Approximate values from a learned model for known or invented materials (not first-principles results).

ML-r2SCAN run on Sn5Al3C2 in P2_1/m, No. 11 finished: estimated band gap Eg = 0.00 eV
ML-r2SCAN+rVV10 run on Cs5K4Ir2B4I5 in C2/m, No. 12 finished: formation energy from the elements = -0.91 eV atom⁻¹
ML-r2SCAN run on Mn8FeCoP9Pd16 in P-3m1, No. 164, pair of Mn_Pd and Pd_Mn antisite defects, charge: 0 finished: swap energy ΔE_swap for two nearby atoms = 0.27 eV
ML-r2SCAN run on Al4Cu3Ni4AsRh4 in F-43m, No. 216 finished: formation energy from the elements = -0.51 eV atom⁻¹
ML-r2SCAN+rVV10 with HSE06 band edges run on Pnnm FeAs2(010) on I-42d CuInS2(110) finished: valence band offset of FeAs2 with respect to CuInS2 = -0.17 eV
an ML model of the study of adsorption in HSE06+D4 (starting from r2SCAN's structures) run on TaIrZn6 (0001) surface in P-3m1, No. 164 finished: adsorption energy E_ads of CH3 calculated using HSE06 with the D4 dispersion correction = 0.63 eV
an ML model of a dielectric-dependent hybrid with spin–orbit coupling run on NaTaO3/NaSbO3 interface, (001) orientation, at the in-plane lattice constant of KTa0.5Sb0.5O3 (remark: this method failed a lab check) finished: conduction band offset of NaSbO3 with respect to NaTaO3 = -1.67 eV
ML-r2SCAN run on LaCuTcAuO7 in P1, No. 1, T/K = 300 finished: κL (isotopically pure) = 2.32 W/(m K)
ML-r2SCAN run on Co2AlPt (110) surface in Fm-3m, No. 225 finished: work function = 4.88 eV
ML-HSE06 run on ordered BeTe0.6Se0.4 in I-4m2, No. 119, nitrogen dopant on a tellurium site (N_Te) (remark: further charges may be stable) finished: (0/−1) acceptor level above the valence band = 0.07 eV
ML-r2SCAN run on Li3PO4 in Pmn2_1, No. 31 finished: ε_inf = 2.44
ML-r2SCAN run on KBiBeF6 in P2_1/m, No. 11 finished: average electron effective mass = 1.99 m0
ML-HSE06+D3 run on Si3GeSbBr9F8 in P2_1, No. 4 finished: estimated band gap Eg = 4.21 eV
ML-HSE06 with spin–orbit coupling run on Al0.25Ga0.75P/In0.25Al0.75As interface, (001) orientation, at the in-plane lattice constant of GaAs (remark: this method failed a lab check) finished: conduction band offset of In0.25Al0.75As with respect to Al0.25Ga0.75P = 0.20 eV
an ML model of a dielectric-dependent hybrid with spin–orbit coupling run on β-Al0.25In0.25Ga1.5O3/β-AlIn0.25Ga0.75O3 on β-Ga2O3(010) (remark: this method failed a lab check) finished: conduction band offset of β-AlIn0.25Ga0.75O3 with respect to β-Al0.25In0.25Ga1.5O3 = 0.63 eV
ML-r2SCAN+rVV10 with HSE06 band edges run on CaZnF4(101) with an Ir(111) overlayer (remark: this method failed a lab check) finished: barrier height ΦBn = 3.39 eV
ML-r2SCAN+U run on Mg3PdO4 in Cmmm (remark: without LO-TO splitting) finished: highest Γ-point phonon frequency = 598 cm-1
ML-r2SCAN with hybrid band edges run on a-P0.7Ta0.3O2.5/GaN (remark: a learned potential made the glass; this method failed a lab check) finished: conduction band offset of P0.7Ta0.3O2.5 with respect to GaN = 2.87 eV
ML-r2SCAN run on Tc dissolved in Pt at 650 K finished: Gibbs free energy of grain boundary segregation = 0.01 eV
ML-r2SCAN+D4 run on Hf12TeS7 in Imma finished: estimated band gap Eg = 0.00 eV
ML-r2SCAN+U run on SmFe(SeO3)2Cl in P-1, No. 2, T/K = 300 finished: κL (isotopically pure) = 1.53 W/(m K)
ML-r2SCAN run on EuCuMgVSe4 in R3m, No. 160 finished: estimated band gap Eg = 0.00 eV
ML-r2SCAN run on Ni5Al4Ge in R-3m, No. 166 finished: formation energy from the elements = -0.55 eV atom⁻¹
ML-r2SCAN+rVV10 run on C6H16Al2Br4N2 in P21/c finished: average electron effective mass = 1.08 m0